Approximate values: calculated results with some random noise added.

The short answer is that the approximate r2SCAN migration barrier (in all three dimensions) for P migration by the vacancy mechanism in CdTe (F-43m, zinc-blende, on Te's site, paired with a vacancy of Te, charge +1) is 1.80 eV.
Our approximate r2SCAN estimate of the transition level above valence band (-1/-2) for the Zn–Li complex (Zn(Ga)–Li(Ga)) in hexagonal GaN is about 0.5 eV.
Turning to a Σ11(332) grain boundary in Mo with its roomy atom taken out, the approximate r2SCAN (VASP, on a learned potential's structure, cutoff ev: 450, mesh ang: 32, semicore: True) segregation energy per defect amounts to about -3.09 eV.
We report the approximate HSE06 binding energy (positive if they attract) (between neutral defects) for P on Si's site next to Y on Zr's site in ZrSiO4 (I41/amd) as about 6.5 eV.
Density functional theory with approximate HSE06 puts the partition energy (inside Si0.5Ge0.5 less inside Si) for a substitutional S impurity (Ge or Si site) at the Si0.5Ge0.5-on-Si(001) interface (1.69×10¹⁴ per cm²) (remark: the alloy is an ordered stand-in) at 0.0 eV.
For reference, the approximate r2SCAN (VASP, unrelaxed) segregation energy from the bulk for the As-for-Ge substitution at plane 4, site 6 (2 Ge + 2 Si coordination) in wide sample 6 of the a-Ti0.50(Si,Ge)0.50-on-Si0.5Ge0.5 contact is about -0.45 eV.
For the electron barrier of cubic Rh (100) deposited on hexagonal SrAgP (10-10) (remark: this method failed a lab check: a barrier's change between two metals on one substrate), approximate r2SCAN+rVV10 with HSE06 band edges yields 1.27 eV.
For the transition level above valence band (+7/+5) of the H–C complex (H(i)–C(O)) in monoclinic ZrO2 (P21/c) (remark: C_O–H_i(+7) may not be converged; C_O–H_i(+5) may not be converged), approximate HSE06 yields about 2.25 eV.
In approximate HSE06, the energy relative to the main interface site (in place of Ge, in the interior of Ge) associated with Sb_Ge or Sb_Si at the Si0.5Ge0.5/Ge(001) heterointerface (1.55×10¹⁴ per cm²) (remark: the alloy is an ordered stand-in) is about 0.0 eV.
Entry for interstitial Cl at the Ge/Si(111) interface (1.95×10¹⁴ per cm²) (remark: another sort of site lies lower): approximate r2SCAN segregation energy (from the interior of Ge) = -0.06 eV.
The segregation energy (from the interior of In0.5Ga0.5As) that approximate r2SCAN assigns to N in place of As at the interface of In0.5Al0.5As on In0.5Ga0.5As(001) (0.72×10¹⁴ per cm²) is about -0.64 eV.
Note on rhombohedral KLaS2 (0001) with a monoclinic V2O5 (001) overlayer: conduction offset (film less substrate) with approximate r2SCAN+rVV10 with HSE06 band edges is -2.76 eV.
With the approximate r2SCAN functional, the unrelaxed work of separation for the a-ZrO2/crystalline Zr3HfC4 interface, with 2 interfacial O atoms per nm² (remark: a learned potential made the glass) works out to about 4.04 J/m².
Note that the approximate HSE06+SOC electron barrier from the first layer into the second for an InxGa1−xP (x = 0.125)/In0.125Ga0.875As0.75P0.25 heterostructure grown on Al0.5Ga0.5P(001) is -0.2 eV.
